Approximate values from a learned model for real and hypothetical materials.

At the ML-DFT (r2SCAN) level, glassy Ge<sub>23</sub>As<sub>38</sub>Se<sub>39</sub> (at.%) (remark: a learned potential made the glass) shows a static relative permittivity ε<sub>r</sub> of 12.